Estimates from a network trained on simulations for real and hypothetical materials.

Compound & Symmetry & Case & Theory & Remark & Result \\
\hline
amorphous Ge51Y49 & - & - & ML-r²SCAN & a learned potential made the glass & density 5.49 g/cm³ \\
Sr$_6$GaMo$_3$O$_{14}$ & #87 & - & ML-r2SCAN+U & - & hole mass 3.3 m₀ \\
cubic ZrO$_2$ (111)/N$_4$O$_7$ (010) (P$\bar{1}$) heterostructure & - & - & ML-r2SCAN+rVV10 with HSE06 band edges & - & VBO (ZrO$_2$ relative to N$_4$O$_7$) -0.08 eV \\
Cr$_3$Ga/InGaP$_2$ (110) Schottky junction & - & - & ML-r2SCAN with HSE06 band edges & this method failed a lab check & n-type barrier height 0.74 eV \\
Ti$_2$ZnCdN$_4$ & #5 & $\mathrm{Ce_{Zn}}$ defect & ML-DD-RSH-CAM & further charges may be stable & acceptor level (0/−) above E$_v$ 2.97 eV \\
FrPaBr$_3$Cl$_3$(11$\bar{2}$2) surface & #143 & - & ML-r2SCAN+rVV10 & - & VBM depth below vacuum 7.18 eV \\
LaPt$_2$/diamond (110) Schottky junction & - & - & ML-r2SCAN with HSE06 band edges & this method failed a lab check & n-type barrier height 4.01 eV \\
Cu2In2O5 & Im-3m & (211) surface & ML-r2SCAN+U+rVV10 & - & VBM depth below vacuum 5.73 eV \\
Pt$_2$Ga(10$\bar{1}$0) surface & #194 & - & ML-r²SCAN & - & workfunction 4.94 eV \\
PuMg2Si2 & I4/mmm & - & ML-r²SCAN & - & modulus of elasticity in shear 52 GPa \\
trigonal Rb2PrTe2Br & P-3m1 & - & ML-r2SCAN+rVV10 & - & ΔE$_f$ -1.76 eV atom⁻¹ \\
ZrSiTe/single-layer PdS$_2$ junction & - & - & ML-r2SCAN+rVV10 & - & rigid work of separation 0.27 J/m^2 \\
bilayer TaRuSe4 & - & - & ML-r2SCAN+rVV10 & this method failed a lab check & work of adhesion 0.360 J/m^2 \\
CaV3O8 & P1 & - & ML-PBEsol+U & - & static dielectric constant κ 20.2 \\
Rb8MgZn15B8O32 & I-4 & - & ML-r2SCANh & - & predicted VBM–CBM gap 3.87 eV \\
Sb$_{15}$Os$_7$AuO$_{50}$ & #65 & - & ML-r2SCAN+rVV10 & - & ΔE$_f$ -1.35 eV atom⁻¹ \\
SrAg2SiS4 & I222 & - & ML-HSE & - & electronic contribution to the dielectric constant 5.45 \\
C$_{18}$H$_{10}$F$_2$ & #69 & - & ML-r2SCAN+rVV10 & - & predicted VBM–CBM gap 2.43 eV \\
BaSr3Ti4O12 & Amm2 & - & ML-HSE & - & ΔE$_f$ -3.29 eV atom⁻¹ \\
KMoAsPb$_2$W$_2$O$_{13}$ & #2 & - & ML-r2SCAN+rVV10 & - & ΔE$_f$ -2.02 eV atom⁻¹ \\
Ba$_3$Ag$_4$Al$_4$(100) surface & #63 & - & ML-r²SCAN & - & workfunction 2.77 eV \\
CaHfO$_3$/NaTaO$_3$, coherently strained to (001)-oriented NaTaO$_3$ & - & - & an ML model of a dielectric-dependent hybrid+SOC & this method failed a lab check & VBO (CaHfO$_3$ relative to NaTaO$_3$) 0.08 eV \\
non-crystalline Si$_{20.4}$B$_{7.6}$Zr$_{6.6}$O$_{65.4}$ & - & - & ML-r2SCAN with HSE06's shift & a learned potential made the glass; this method failed a lab check & predicted Tauc gap 6.02 eV \\
Be$_4$CNO$_2$F$_{10}$(001) surface & #12 & - & ML-r²SCAN & - & VBM depth below vacuum 8.71 eV \\